According to ML-hybrid DFT (HSE06), La<sub>0.57</sub>Sr<sub>0.37</sub>Si<sub>0.06</sub>O<sub>x</sub> glass (remark: a learned potential made the glass) has an estimated bandgap with tail states of 4.42 eV.
According to ML-r2SCAN+rVV10 with HSE06 band edges, the cubic TiW (110) [bcc (110)]/B1 CdO (100) interface (remark: this method failed a lab check) has a Φ<sub>Bn</sub> of -1.07 eV.
At the ML-r2SCAN with hybrid band edges level, the InSb–amorphous Al<sub>0.7</sub>Si<sub>0.3</sub>O<sub>0.37</sub>N<sub>0.86</sub> interface (remark: a learned potential made the glass; this method failed a lab check) shows a ΔE<sub>c</sub> (barrier for electrons) of 2.95 eV.
According to ML-DFT (r2SCAN), SnGa<sub>2</sub>Ba<sub>2</sub>O<sub>13</sub> in Pbam has an estimated band gap of 2.50 eV.
At the ML-r2SCAN+rVV10 level, tetragonal CoPt (101) on a tetragonal Ba<sub>2</sub>SnO<sub>4</sub> (001) substrate, lattice match 2 (remark: this method failed a lab check) shows a work of separation of 0.95 J/m2.
At the ML-r2SCAN+rVV10 with HSE06 band edges level, a film of cubic PbS (100) on trigonal Hf<sub>2</sub>N<sub>2</sub>S (01-11) shows a valence-band offset (film minus the substrate) of 0.36 eV.
At the ML model of a dielectric-dependent hybrid+SOC level, the La<sub>0.5</sub>Bi<sub>0.5</sub>LuO<sub>3</sub>/KNb<sub>0.75</sub>Sb<sub>0.25</sub>O<sub>3</sub> heterojunction, coherently strained to (001)-oriented PbSnO<sub>3</sub> (remark: this method failed a lab check) shows a conduction-band offset (second layer minus the first layer) of -1.89 eV.
At the ML-DD-RSH-CAM level, Te on the Be site in Be<sub>2</sub>TeSe in R3m (remark: further charges may be stable) shows a charge-state transition level (0/-1) referenced to the VBM of 1.80 eV.
At the ML-r2SCAN+rVV10 with HSE06 band edges level, a film of cubic KZnF<sub>3</sub> (110) on cubic K<sub>2</sub>Se (111) shows a valence-band offset (film minus the substrate) of -4.78 eV.
At the ML-DFT (r2SCAN) level, silicon magnesium oxynitride glass (Si<sub>0.55</sub>Mg<sub>0.45</sub>O<sub>1.108</sub>N<sub>0.295</sub>) (remark: a learned potential made the glass) shows a formation energy per atom of -2.50 eV/atom.
According to ML-DFT (r2SCAN), Ga<sub>3</sub>Tl<sub>2</sub>Li<sub>3</sub>Rb<sub>4</sub>F<sub>18</sub> in R-3m has a shear elastic modulus of 24.3 GPa.
According to ML-DFT (r2SCAN), GaIn<sub>7</sub>Li<sub>16</sub> in I4/mcm has a plasma frequency ω<sub>p</sub> of 4.56 eV.